# Surrogate-model predictions for possibly hypothetical materials

Calculations on CsW2O6F in C2 with ML-r²SCAN+rVV10 yield a valence-band hole effective mass of 3.07 m_e.
With ML-r²SCAN+rVV10, we obtain for Rb6La3YIn2Se12 in P-1 a valence-band hole effective mass of 2.50 m_e.
Calculations on YLa(PS<sub>4</sub>)<sub>2</sub> in I-4m2, no. 119 with ML-DFT (r2SCAN) yield a valence-band hole effective mass of 1.51 m_e.
Calculations on Ra(OH)Cl in Pnma, no. 62 with ML-r²SCAN, averaged at 300 K, over all directions yield an avg. m<sub>h</sub>* of 3.9 m_e.
Calculations on KW<sub>3</sub>Cl<sub>9</sub> in P4<sub>2</sub>mc, no. 105 with ML-r²SCAN+U+rVV10 yield a valence-band hole effective mass of 6.4 m_e.
With ML-r²SCAN+U+rVV10, we obtain for Ba<sub>2</sub>CrO<sub>4</sub> in I4<sub>1</sub>/acd, no. 142 a valence-band hole effective mass of 5.2 m_e.
Calculations on LaGeN2 in R-3c with ML-DFT (r2SCAN) yield a valence-band hole effective mass of 1.13 m_e.
With ML-r²SCAN+rVV10, we obtain for C13H13F3O3Te in Cc a valence-band hole effective mass of 10.1 m_e.
Calculations on ordered Mg<sub>0.125</sub>Zn<sub>0.875</sub>O in P3m1, no. 156 with ML-DFT (r2SCAN) yield a valence-band hole effective mass of 2.27 m_e.
Calculations on In4SnSe2S6 in P4/nmm with ML-r²SCAN+rVV10 yield a valence-band hole effective mass of 1.43 m_e.
Calculations on Rb<sub>3</sub>CrF<sub>7</sub> in Pbam, no. 55 with ML-r²SCAN+U yield a valence-band hole effective mass of 18.5 m_e.
With ML-r²SCAN+rVV10, we obtain for K<sub>2</sub>La<sub>4</sub>Fe<sub>3</sub>Te<sub>10</sub> in R-3, no. 148 a valence-band hole effective mass of 5.4 m_e.
Calculations on BiP<sub>3</sub>S<sub>9</sub> in C222<sub>1</sub>, no. 20 with ML-DFT (r2SCAN) yield a valence-band hole effective mass of 2.41 m_e.
With ML-DFT (r2SCAN), we obtain for Na2LiAlAs2 in Cm a valence-band hole effective mass of 0.69 m_e.
Calculations on CaZnOS in Pnma, no. 62 with ML-DFT (r2SCAN) yield a valence-band hole effective mass of 0.97 m_e.
Calculations on Ba<sub>8</sub>SiGe<sub>7</sub>F<sub>48</sub> in P6<sub>3</sub>mc, no. 186 with ML-r²SCAN+rVV10 yield a valence-band hole effective mass of 24.8 m_e.